Note: every value here is a machine-learned estimate of the named method's result; none was calculated or measured. Some random noise has been added.

System: a dopant-vacancy complex of composition BGe2V in Si (Fd-3m); functional: ML-estimated HSE06; total complex binding energy (summed formation energies of the neutral constituents minus that of the neutral cluster): 1.4 eV.
With exchange and correlation described by ML-estimated HSE06, the binding energy (neutral pair relative to its separate neutral parts, positive if bound) for W occupying one Ge site next to one Zr atom in an interstitial position in germanium is 1.9 eV.
Modelling a defect pair in Si (Fd-3m) with a single Zn interstitial next to the Pt interstitial with ML-estimated HSE06, one finds that the neutral-pair binding energy is about 1.0 eV.
The ML-estimated r2SCAN value of the minimum segregation energy (interface minus semiconductor interior, at the most favourable site) for interstitial Mn at the plane of contact between RhGa and Si(001) (remark: an idealized interface) is about -1.9 eV.
At the ML-estimated HSE06 level, the defect-pair binding energy for a complex of an extra Li atom between lattice sites and Mn occupying one Hf site at nearest-neighbour separation in HfO2 (Pca21) (remark: all defects neutral) is 5.5 eV.
System: a single Sn atom replacing Si sitting between the Ca2N (relaxed from COD 2200084) film and the Si(111) surface (remark: an idealized interface); functional: ML-estimated r2SCAN; bulk-to-interface segregation energy: 0.1 eV.
Property: relaxed separation work; system: the Rh(001)-on-4H-type SiC(10-10) interface carrying 2.2e14 atoms/cm² of N (remark: not checked against measurements); ML-estimated r2SCAN value: about 3.3 J/m².
The work of separation (relaxed separated slabs minus the joined interface, per unit area, with the impurity on its preferred side) obtained with ML-estimated r2SCAN for the TiAl(101)/CaZrO3(001) (orthorhombic perovskite structure) boundary decorated with O at 0.43 monolayer coverage (remark: not checked against measurements) is 1.2 J/m².
Property: neutral complex binding energy; system: a pair of adjacent defects in germanium comprising an extra Mn atom between lattice sites and a single Cr atom replacing Ge; ML-estimated HSE06 value: 2.4 eV.
The ML-estimated HSE06 result for the capture energy (drop in energy on adding one neutral interstitial to the neutral cluster) of the defect in germanium made by adding an interstitial Ru atom to the vacancy-dopant cluster Ga3V is about 2.77 eV.
Modelling Ni(001) on lithium niobate-type LiTaO3(11-20) with H impurities at 2.5e14 cm⁻² where the two meet (remark: not checked against measurements) with ML-estimated r2SCAN, one finds that the interfacial work of separation is 1.3 J/m2.
Applied to Ca substituting for Sr directly beside a single Bi atom replacing Sr in tetragonal SrTiO3, ML-estimated HSE06 gives the pair binding energy (neutral charge states, negative if unbound) as about 0.6 eV.
Property: segregation energy per atom (most stable interface position minus a position inside the semiconductor); system: a single Ti interstitial at the boundary between Si(001) and a film of Os (hcp) (remark: an idealized interface); ML-estimated r2SCAN value: about -2.3 eV.
In the case of the 1NN complex of interstitial N with the Nb interstitial in bulk 2H-MoS2, the pairing energy (isolated neutral defects minus neutral pair, positive if bound) from ML-estimated HSE06 is about 2.9 eV.
Estimated relaxed adhesion energy (work per area to split the interface, minimized over which surface keeps the impurity) for an interface holding an amount of Zr equivalent to 0.50 ML between Cu(111) and MoB2(10-14) (rhombohedral MoB2 structure) (remark: this method has passed no lab check, and failed one on pairs that react) (ML-estimated r2SCAN+rVV10): 3.5 J/m².
The ML-estimated HSE06 functional places the binding energy (neutral pair relative to its separate neutral parts, positive if bound) for substitutional Y on the Cd site in the first coordination shell of a single Si atom replacing Te in CdTe at about 1.2 eV.
